Properties predicted by machine learning (not simulated directly).

When a-Bi2O3-TeO2 (48.5 mol% TeO2, balance Bi2O3) is calculated with ML-r2SCAN+rVV10 (remark: a learned potential made the glass), the Young's modulus is 41 GPa.

When a stack with Sn oxide between amorphous SiO2 and amorphous HfO2 at a coverage of 3.6×10¹⁴ cations/cm² is calculated with ML-DFT (r2SCAN) (remark: a learned potential made the glass; this method failed a lab check; the HfO2 is largely crystalline), the threshold shift is -0.02 V.

We ran ML-r2SCAN+rVV10 with HSE06 band edges on a film of HfS2(0001) (P-3m1) on CaMg2N2(0001) (P-3m1) and found that its valence offset (film less substrate) is -1.1 eV.

We ran ML-r2SCAN with HSE06 band edges on phosphorus-site arsenic (AsP) in BaGe2P2 in P42mc, No. 105 (defect formation energy minimized over growth conditions) (remark: further charges may be stable) and found that its formation energy with Fermi level in mid gap is 0.0 eV.

When a film of AgScSe2(0001) (P-3m1) on SnO2(100) (P42/mnm) is calculated with ML-r2SCAN+rVV10 with HSE06 band edges, the valence offset (film less substrate) is 3.4 eV.

We ran ML-r2SCAN+rVV10 on ZrIr3(100) (Pm-3m) on a HfGe2(010) (Cmcm) substrate (remark: this method failed a lab check) and found that its work of separation is 5.5 J/m².

When the sulfur self-interstitial (S_i) in ZnAs2S6 in C2/m, No. 12 is calculated with ML-r2SCAN with HSE06 band edges (remark: further charges may be stable), the transition level above valence band (+1/0) is 0.6 eV.

When amorphous Si58Y27La15 oxide is calculated with ML-hybrid DFT (HSE06) (remark: a learned potential made the glass), the predicted gap with tail states is 5.8 eV.

We ran ML-DFT (r2SCAN) on amorphous B18Co25Fe40Ta17 alloy (remark: a learned potential made the glass) and found that its formation energy is 0.0 eV/atom.

We ran ML-DFT (r2SCAN) on Nb6PtGa in Pm-3, No. 200 and found that its shear modulus is 81 GPa.

We ran ML-DFT (r2SCAN) on MnIn2SeTe3 in P1, No. 1 and found that its shear modulus is 13 GPa.

When RhO2 in contact with Si(111), with interfacial Be is calculated with ML-r2SCAN with HSE06 band edges (remark: this method failed a lab check), the electron barrier is 0.6 eV.